Surrogate-model predictions

When the Se_O-H_i complex in monoclinic ZrO2 is calculated with surrogate HSE06, the binding energy (positive if they attract) (Fermi level at the conduction band's bottom) is 0.28 eV.